ML estimates:

| Compound | Space group | System | Functional | Result |
|---|---|---|---|---|
| Ga$_{2}$ScO$_{2}$(103) surface | I4/mmm | - | ML-r2SCAN | adsorption energy of Cl by r2SCAN -1.70 eV |
| MgMoRh$_{2}$(113) surface | P4/mmm | - | ML-r2SCAN | adsorption energy of H by r2SCAN -0.94 eV |
| Ti$_{3}$N$_{2}$(01-15) surface | R-3m | - | ML-RPBE | adsorption energy of C by RPBE 0.81 eV |
| MoNiSi(210) surface | Pnma | - | ML-BEEF-vdW, on RPBE's structures | adsorption energy of H by BEEF-vdW -0.65 eV |
| Y3Rh8Sn | R3m | (11-20) surface | ML-RPBE | adsorption energy of C by RPBE 1.67 eV |
| DyPtGa(11-21) surface | P-62m | - | ML-RPBE | adsorption energy of H by RPBE -0.35 eV |
| InMo$_{3}$Se$_{3}$(10-10) surface | P6$_{3}$/m | - | ML-RPBE | adsorption energy of H2O by RPBE -0.05 eV |
| In3AsS6 | R-3m | (01-12) surface | an ML model of the study of adsorption in HSE06 (starting from r2SCAN+rVV10's structures) | adsorption energy of H by HSE06 0.07 eV |
| SrFe(SeO4)2 | P-1 | (012) surface | ML-r2SCAN | adsorption energy of H by r2SCAN -0.45 eV |
| TiTa3Cr8 | P3m1 | (0001) surface | ML-RPBE | adsorption energy of OOH by RPBE 1.62 eV |
| Si$_{2}$CN(10-14) surface | R-3m | - | an ML model of the study of adsorption in HSE06+D4 (starting from r2SCAN's structures) | adsorption energy of NH3 by HSE06+D4 -1.49 eV |
| LaZn$_{2}$Ge$_{2}$(10-11) surface | P-3m1 | - | ML-RPBE | adsorption energy of Cl by RPBE -1.35 eV |
| LaIr2Sn | Fm-3m | (110) surface | an ML model of the study of adsorption in HSE06+D4 (starting from r2SCAN's structures) | adsorption energy of OH by HSE06+D4 -0.77 eV |
| Ca$_{3}$Ti$_{4}$(10-1) surface | C2/m | - | an ML model of the study of adsorption in HSE06 (starting from r2SCAN+rVV10's structures) | adsorption energy of O by HSE06 -3.06 eV |
| MnFe$_{3}$Sn$_{2}$(10-1) surface | C2/c | - | an ML model of the study of adsorption in HSE06+D4 (starting from r2SCAN+rVV10's structures) | adsorption energy of CO by HSE06+D4 -1.82 eV |
| CaGd8Hf3Sn4 | C2/m | (001) surface | ML-RPBE | adsorption energy of COOH by RPBE -2.16 eV |